monoclinic CuMg(SeO4)2 (#14), I_O center by ML-r2SCAN with HSE06 band edges (remark: further charges may be stable) → transition level above valence band (+1/0) 2.37 eV
tetragonal Ag2ZnSiTe4 (#82), Se_Si center by ML-HSE (remark: further charges may be stable) → transition level above valence band (+1/0) 0.23 eV
tetragonal ScInHfS5 (#141), V_S center by ML-DD-RSH-CAM (remark: further charges may be stable) → transition level above valence band (+1/0) 2.08 eV
YNbO4 (P2/c), interstitial Nb by ML-r2SCAN with HSE06 band edges (remark: further charges may be stable) → transition level above valence band (+1/0) 3.85 eV
rhombohedral Cs3K3HgF8 (#166), F_Cs center by ML-DD-RSH-CAM (remark: further charges may be stable) → transition level above valence band (+1/0) 3.09 eV
tetragonal BaTe3 (#113), F_Te center by ML-HSE (remark: further charges may be stable) → transition level above valence band (+1/0) 0.51 eV
monoclinic ordered Sr0.75Ca0.25H2 (#8), H_i center by ML-r2SCAN with HSE06 band edges (remark: further charges may be stable) → transition level above valence band (+1/0) 2.37 eV
monoclinic KTlHg2F8 (#10), V_Hg center by ML-DD-RSH-CAM (remark: further charges may be stable) → transition level above valence band (+1/0) 2.40 eV
rhombohedral SrLaAsSe (#160), Zr_La center by ML-HSE (remark: further charges may be stable) → transition level above valence band (+1/0) 1.32 eV
triclinic Ca23CeW7PoO48 (#2), W_Po center by ML-r2SCAN with HSE06 band edges (remark: further charges may be stable) → transition level above valence band (+1/0) 2.22 eV
tetragonal Bi2OS2 (#129), Ni_Bi center by ML-HSE (remark: further charges may be stable) → transition level above valence band (+1/0) 0.01 eV
orthorhombic Sr2GaAlSe5 (#36), Au_Al center by ML-r2SCAN+rVV10 with HSE06 band edges (remark: further charges may be stable) → transition level above valence band (+1/0) 0.44 eV
Ba2Na2Mg2O5 (R-3m), Mn on Ba's site by ML-r2SCAN with HSE06 band edges (remark: further charges may be stable) → transition level above valence band (+1/0) 1.84 eV
monoclinic Hf3O3N2 (#8), N_i center by ML-r2SCAN with HSE06 band edges (remark: further charges may be stable) → transition level above valence band (+1/0) 1.32 eV
Sr3WO6 (R-3), Nd on Sr's site by ML-HSE (remark: further charges may be stable; 4f levels left out) → transition level above valence band (+1/0) 3.89 eV
TiS2 (R-3m), interstitial H by ML-HSE (remark: further charges may be stable) → transition level above valence band (+1/0) 0.67 eV
monoclinic RuSbAs (#14), H_i center by ML-DD-RSH-CAM (remark: further charges may be stable) → transition level above valence band (+1/0) 0.65 eV
hexagonal W2MoSe6 (#187), Se_Mo center by ML-DD-RSH-CAM (remark: further charges may be stable) → transition level above valence band (+1/0) 0.13 eV
triclinic Gd4Zr3O12 (#1), Al_Gd center by ML-HSE (remark: further charges may be stable) → transition level above valence band (+1/0) 1.11 eV
rhombohedral ZnGeO3 (#166), V_O center by ML-DD-RSH-CAM (remark: further charges may be stable) → transition level above valence band (+1/0) 4.16 eV
triclinic Ga2O(AsO4) (#2), N_O center by ML-HSE (remark: further charges may be stable) → transition level above valence band (+1/0) 1.26 eV
orthorhombic Cs3IO5 (#63), F_O center by ML-r2SCAN with HSE06 band edges (remark: further charges may be stable) → transition level above valence band (+1/0) 1.76 eV
tetragonal CuInSe2 (#122), In_i center by ML-HSE (remark: further charges may be stable) → transition level above valence band (+1/0) 0.80 eV
tetragonal LuVO4 (#88), Cr_Lu center by ML-r2SCAN with HSE06 band edges (remark: further charges may be stable) → transition level above valence band (+1/0) 1.01 eV